# Approximate values from a learned model for materials that may not exist (not calculations)

We ran ML-DFT-HSE06 on a vanadium dopant on a Mo site in MoSeS in P-6m2 (remark: further charges may be stable) and found that its trap level Et − Ev (0/-) is 0.1 eV.
We ran ML-r2SCAN+rVV10 with HSE06 band edges on La vacancy in La3InSn2Se8 in C2/m (remark: further charges may be stable) and found that its trap level Et − Ev (0/-) is 0.1 eV.
When S vacancy in Na3NbS4 in P-43m is calculated with ML-DD-RSH-CAM (remark: further charges may be stable), the trap level Et − Ev (0/-) is 4.9 eV.
We ran ML-r2SCAN with HSE06 band edges on a C dopant on an O site (CO) in TlSbO2 in Cc (remark: further charges may be stable) and found that its trap level Et − Ev (0/-) is 1.4 eV.
When a S dopant on a C site (SC) in C12H12CdI2N6 in P-1 is calculated with ML-r2SCAN with HSE06 band edges (remark: further charges may be stable), the trap level Et − Ev (0/-) is 2.4 eV.
When N on O's site in Ba3Ra3B2P2O6 in P-3m1 is calculated with ML-r2SCAN with HSE06 band edges (remark: further charges may be stable), the trap level Et − Ev (0/-) is 0.6 eV.
When Cd on the Se site (CdSe) in ZnCdSe2 in Pna2_1 is calculated with ML-DFT-HSE06 (remark: further charges may be stable), the trap level Et − Ev (0/-) is 2.2 eV.
When a Ni dopant on a Lu site (NiLu) in LuBaLiS3 in Cmcm is calculated with ML-r2SCAN+rVV10 with HSE06 band edges (remark: further charges may be stable), the trap level Et − Ev (0/-) is 0.9 eV.
When a F vacancy (VF) in TiCs4F10 in C2 is calculated with ML-r2SCAN with HSE06 band edges (remark: further charges may be stable), the trap level Et − Ev (0/-) is 3.6 eV.
When a Sb vacancy (VSb) in Sn8ZnBe7Sb16 in I-4 is calculated with ML-DFT-HSE06 (remark: further charges may be stable), the trap level Et − Ev (0/-) is 0.3 eV.
When a Mo dopant on a Sb site (MoSb) in Zn2Si2SbAs3 in C2 is calculated with ML-DFT-HSE06 (remark: further charges may be stable), the trap level Et − Ev (0/-) is 0.6 eV.
When N on O's site in CaBr2·6H2O in P321 is calculated with ML-r2SCAN+rVV10 with HSE06 band edges (remark: further charges may be stable), the trap level Et − Ev (0/-) is 1.7 eV.
We ran ML-DFT-HSE06 on a Co dopant on a Lu site (CoLu) in LuN in Fm-3m (remark: further charges may be stable) and found that its trap level Et − Ev (0/-) is 0.2 eV.
When a C dopant on an As site (CAs) in SrZn2As2O8 in P2_1/c is calculated with ML-r2SCAN with HSE06 band edges (remark: further charges may be stable), the trap level Et − Ev (0/-) is 2.3 eV.
We ran ML-DFT-HSE06 on Zn on the Ta site (ZnTa) in TaZn2N3 in C2/m (remark: further charges may be stable) and found that its trap level Et − Ev (0/-) is 0.2 eV.
When Ti on Ge's site in MgCdGe2As4 in I-4 is calculated with ML-r2SCAN+rVV10 with HSE06 band edges (remark: further charges may be stable), the trap level Et − Ev (0/-) is 1.0 eV.